Machine-learning estimates, not calculations

ZrOS(110)/BiFeO3(11-20) / ML-predicted r2SCAN+rVV10 / work of separation W_sep 1.9 J m⁻²
ZnIn2Se4(100)/AgLaOS(001) / ML-predicted r2SCAN+rVV10 / work of separation W_sep 0.64 J m⁻²
P42/mnm MgTa2O6(100) on Pm-3m KHgF3(110) / ML-predicted r2SCAN+rVV10 / work of separation W_sep 1.32 J m⁻²
Pm-3m MgPd(100) on P63/mmc Ti2GaN(10-10) / ML-predicted r2SCAN+rVV10 / work of separation W_sep 2.11 J m⁻²
hexagonal NbN(10-10)/ilmenite-type CaSnO3(01-12) / ML-predicted r2SCAN+rVV10 (remark: this method failed a lab check: work of separation) / work of separation W_sep 1.48 J m⁻²
P-3m1 MgBr2(0001) on R-3c TeO3(10-11) / ML-predicted r2SCAN+rVV10 / work of separation W_sep 0.2 J m⁻²
Ni3Se2(10-11)/Rb2O(111) / ML-predicted r2SCAN+rVV10 (remark: this method failed a lab check: work of separation) / work of separation W_sep 0.53 J m⁻²
TbMg(110)/Ba3In2O6(001) / ML-predicted r2SCAN+rVV10 (remark: this method failed a lab check: work of separation) / work of separation W_sep 1.98 J m⁻²
Im-3m Nb(110) on P4/mmm FeNi(001) / ML-predicted r2SCAN+rVV10 / work of separation W_sep 4.3 J m⁻²
CoSi2(110)/CrO2(100) / ML-predicted r2SCAN+rVV10 / work of separation W_sep 2.66 J m⁻²
NiSi(111)/Ba3SiO5(112) / ML-predicted r2SCAN+rVV10 (remark: this method failed a lab check: work of separation) / work of separation W_sep 0.91 J m⁻²
P63/mmc Ti2AlN(0001) on Fd-3m Ti2C(111) / ML-predicted r2SCAN+rVV10 / work of separation W_sep 5.54 J m⁻²
Fm-3m LuS(100) on I4/mcm CoSn2(110) / ML-predicted r2SCAN+rVV10 / work of separation W_sep 1.52 J m⁻²
Ni3B(010)/BaCu2O2(101) / ML-predicted r2SCAN+rVV10 (remark: this method failed a lab check: work of separation) / work of separation W_sep 1.56 J m⁻²
Pm-3m BaSnO3(100) on R-3m Ba3V2O8(0001) / ML-predicted r2SCAN+rVV10 / work of separation W_sep 0.83 J m⁻²
I4/m Zr5Te4(110) on Fd-3m MgIn2S4(100) / ML-predicted r2SCAN+rVV10 (remark: this method failed a lab check: work of separation) / work of separation W_sep 0.85 J m⁻²